{"formula": "amorphous LaScGeOx (La:Sc:Ge = 48:47:5)", "xc": "ML-r2SCAN with HSE06's shift", "remark": "a learned potential made the glass; this method failed a lab check", "predicted Tauc band gap [eV]": 5.21}
{"formula": "amorphous silicon aluminum bismuth oxide (Al/(Si+Al+Bi) = 0.14, Bi/(Si+Al+Bi) = 0.08)", "xc": "ML-r2SCAN with HSE06's shift", "remark": "a learned potential made the glass; this method failed a lab check", "predicted Tauc band gap [eV]": 5.39}
{"formula": "amorphous Sr–Sb (63 at.% Sr and 37 at.% Sb)", "xc": "ML-r2SCAN with HSE06's shift", "remark": "a learned potential made the glass; this method failed a lab check", "predicted Tauc band gap [eV]": 1.79}
{"formula": "amorphous Ge–Te–Se (6 at.% Ge, 81 at.% Te and 13 at.% Se)", "xc": "ML-r2SCAN with HSE06's shift", "remark": "a learned potential made the glass; this method failed a lab check", "predicted Tauc band gap [eV]": 0.57}
{"formula": "amorphous Si–Te–Se (33 at.% Si, 47 at.% Te and 20 at.% Se)", "xc": "ML-r2SCAN with HSE06's shift", "remark": "a learned potential made the glass; this method failed a lab check", "predicted Tauc band gap [eV]": 1.41}
{"formula": "amorphous titanium hafnium oxide (Ti0.68Hf0.32O2)", "xc": "ML-r2SCAN with HSE06's shift", "remark": "a learned potential made the glass; this method failed a lab check", "predicted Tauc band gap [eV]": 4.11}
{"formula": "amorphous Si-Ca-B-O-N (cation ratio Si:Ca:B = 68:25:7, N/(N+O) = 0.05)", "xc": "ML-r2SCAN with HSE06's shift", "remark": "a learned potential made the glass; this method failed a lab check", "predicted Tauc band gap [eV]": 6.37}
{"formula": "amorphous B55Si36La9 oxide", "xc": "ML-r2SCAN with HSE06's shift", "remark": "a learned potential made the glass; this method failed a lab check", "predicted Tauc band gap [eV]": 6.85}
{"formula": "amorphous Hf81Si14Al5 oxide", "xc": "ML-r2SCAN with HSE06's shift", "remark": "a learned potential made the glass; this method failed a lab check", "predicted Tauc band gap [eV]": 5.62}
{"formula": "amorphous AlHfZrWOx (Al:Hf:Zr:W = 52:35:10:3)", "xc": "ML-r2SCAN with HSE06's shift", "remark": "a learned potential made the glass; this method failed a lab check", "predicted Tauc band gap [eV]": 4.81}
{"formula": "amorphous Ge–Te–Se (17 at.% Ge, 32 at.% Te and 51 at.% Se)", "xc": "ML-r2SCAN with HSE06's shift", "remark": "a learned potential made the glass; this method failed a lab check", "predicted Tauc band gap [eV]": 1.09}
{"formula": "amorphous In–Si–Te (15 at.% In, 37 at.% Si and 48 at.% Te)", "xc": "ML-r2SCAN with HSE06's shift", "remark": "a learned potential made the glass; this method failed a lab check", "predicted Tauc band gap [eV]": 0.85}
{"formula": "amorphous TiNbLaOx (Ti:Nb:La = 51:31:18)", "xc": "ML-r2SCAN with HSE06's shift", "remark": "a learned potential made the glass; this method failed a lab check", "predicted Tauc band gap [eV]": 4.19}
{"formula": "amorphous Ga-Al-Si-O-N (cation ratio Ga:Al:Si = 86:11:3, N/(N+O) = 0.5)", "xc": "ML-r2SCAN with HSE06's shift", "remark": "a learned potential made the glass; this method failed a lab check", "predicted Tauc band gap [eV]": 2.84}
{"formula": "amorphous As–Sb–Te (18 at.% As, 15 at.% Sb and 67 at.% Te)", "xc": "ML-r2SCAN with HSE06's shift", "remark": "a learned potential made the glass; this method failed a lab check", "predicted Tauc band gap [eV]": 0.59}
{"formula": "amorphous Sb12Te56Ga32", "xc": "ML-r2SCAN with HSE06's shift", "remark": "a learned potential made the glass; this method failed a lab check", "predicted Tauc band gap [eV]": 0.86}
{"formula": "amorphous HfZrYOx (Hf:Zr:Y = 47:28:25)", "xc": "ML-r2SCAN with HSE06's shift", "remark": "a learned potential made the glass; this method failed a lab check", "predicted Tauc band gap [eV]": 5.31}
{"formula": "amorphous Ga48Sb25Se27", "xc": "ML-r2SCAN with HSE06's shift", "remark": "a learned potential made the glass; this method failed a lab check", "predicted Tauc band gap [eV]": 0.64}
{"formula": "non-crystalline hafnium germanium oxide (Ge/(Hf+Ge) = 0.04)", "xc": "ML-r2SCAN with HSE06's shift", "remark": "a learned potential made the glass; this method failed a lab check", "predicted Tauc band gap [eV]": 5.42}
{"formula": "amorphous Hf-Zr-O-N (cation ratio Hf:Zr = 83:17, N/(N+O) = 0.43)", "xc": "ML-r2SCAN with HSE06's shift", "remark": "a learned potential made the glass; this method failed a lab check", "predicted Tauc band gap [eV]": 3.27}
{"formula": "amorphous Ta59Pb24Ti17 oxide", "xc": "ML-r2SCAN with HSE06's shift", "remark": "a learned potential made the glass; this method failed a lab check", "predicted Tauc band gap [eV]": 4.14}
{"formula": "amorphous GaWPOx (Ga:W:P = 51:24:25)", "xc": "ML-r2SCAN with HSE06's shift", "remark": "a learned potential made the glass; this method failed a lab check", "predicted Tauc band gap [eV]": 4.49}
{"formula": "amorphous Al-Y-Sr-O-N (cation ratio Al:Y:Sr = 50:40:10, N/(N+O) = 0.62)", "xc": "ML-r2SCAN with HSE06's shift", "remark": "a learned potential made the glass; this method failed a lab check", "predicted Tauc band gap [eV]": 3.43}
{"formula": "amorphous Hf-Al-O-N (cation ratio Hf:Al = 93:7, N/(N+O) = 0.32)", "xc": "ML-r2SCAN with HSE06's shift", "remark": "a learned potential made the glass; this method failed a lab check", "predicted Tauc band gap [eV]": 3.63}
{"formula": "amorphous Fe42Ti41In11Si6 oxide", "xc": "ML-r2SCAN with HSE06's shift", "remark": "a learned potential made the glass; this method failed a lab check", "predicted Tauc band gap [eV]": 3.97}
{"formula": "amorphous SiPCaOx (Si:P:Ca = 71:21:8)", "xc": "ML-r2SCAN with HSE06's shift", "remark": "a learned potential made the glass; this method failed a lab check", "predicted Tauc band gap [eV]": 7.45}
{"formula": "amorphous ZrBiTeOx (Zr:Bi:Te = 60:25:15)", "xc": "ML-r2SCAN with HSE06's shift", "remark": "a learned potential made the glass; this method failed a lab check", "predicted Tauc band gap [eV]": 3.86}
{"formula": "amorphous W74In18Al8 oxide", "xc": "ML-r2SCAN with HSE06's shift", "remark": "a learned potential made the glass; this method failed a lab check", "predicted Tauc band gap [eV]": 4.12}
{"formula": "amorphous Ba41Ta40Al19 oxide", "xc": "ML-r2SCAN with HSE06's shift", "remark": "a learned potential made the glass; this method failed a lab check", "predicted Tauc band gap [eV]": 5.29}
{"formula": "amorphous HfZrTiAlOx (Hf:Zr:Ti:Al = 47:36:9:8)", "xc": "ML-r2SCAN with HSE06's shift", "remark": "a learned potential made the glass; this method failed a lab check", "predicted Tauc band gap [eV]": 4.51}
{"formula": "amorphous Ge–Sb–Se (16 at.% Ge, 29 at.% Sb and 55 at.% Se)", "xc": "ML-r2SCAN with HSE06's shift", "remark": "a learned potential made the glass; this method failed a lab check", "predicted Tauc band gap [eV]": 1.12}
{"formula": "amorphous Ta54Al31Co15 oxide", "xc": "ML-r2SCAN with HSE06's shift", "remark": "a learned potential made the glass; this method failed a lab check", "predicted Tauc band gap [eV]": 4.65}